Estimates, from a fitted model

# ML-estimated thermal conductivity k [W/(m K)]; ML-estimated Young's modulus [GPa]; ML-estimated volume per atom [Å³]; ML-estimated thermal expansion coefficient [ppm/°C]; ML-estimated T_m [K]
Ba2CoCuPb2O6 is 1.1, 80, 16.92, 14.4, 1389
Al0.91B0.09N is 15, 320, 10.16, 4.6, 2237
Zn0.97Fe0.02Co0.005CO2.9S0.1 is 3.1, 120, 9.94, 12.4, 1090
Si2Ag is 11, 100, 18.11, 11.4, 1031
Ba0.11Sr0.89TiO3 is 6.3, 250, 12.03, 9.8, 2148
EuFe0.29Ni1.71As2 is 10, 100, 17.31, 16.6, 1414
TlCaCl3 is 0.69, 30, 28.5, 25.3, 813
Tl3Se4As is 0.34, 17, 29.2, 24.1, 620
B0.92Br0.08N is 27, 190, 10.32, 8.2, 1545
Rb3GeTe3 is 0.61, 20, 40.4, 29.0, 903
Fe2SrSn0.1Sb0.9 [P63/mmc] is 2.2, 90, 21.4, 15.2, 1444
TlHoSBr2 is 0.69, 35, 30.1, 19.7, 1106
Zr0.88Y0.12O1.926 is 2.5, 210, 11.71, 8.9, 2323
NaTmSe2 is 2.9, 67, 24.9, 17.3, 1733
KBiOSe is 0.9, 49, 24.3, 21.4, 1043
CaBrCl [P4/nmm] is 1.7, 29, 29.5, 23.7, 1002
SnCs4Cl6 is 0.33, 15, 37.5, 35.7, 783
Bi8Rb2O13 [P21/c] is 1.1, 54, 18.36, 17.8, 1090
Y2SrS4 [P21/c] is 2.2, 80, 24.1, 12.2, 1916
FeSbRh is 18, 120, 17.13, 11.0, 1360
FeHo2CoO5 is 2.4, 150, 11.90, 9.6, 1897
ZnO0.95S0.05 is 17, 110, 12.37, 4.8, 2009
Ho1.42Yb0.58Ge2O7 is 3.6, 170, 12.97, 4.7, 2002
FeGeS3 is 3.1, 60, 19.50, 12.7, 1122
BeGeSb2 is 21, 90, 24.8, 6.6, 999
ZrBaIO6F is 1.6, 90, 15.29, 14.1, 1482
ZnRbCl3 is 0.72, 20, 28.2, 31.0, 596
LiScTe2 is 1.6, 57, 25.8, 20.1, 1469
SnCu3P7 is 3.3, 120, 17.91, 9.7, 1040
LiSb5S8 is 1.0, 38, 23.8, 18.4, 814
InPtHf is 10, 180, 19.03, 10.0, 1851
NiIrIn is 13, 180, 14.98, 10.6, 1406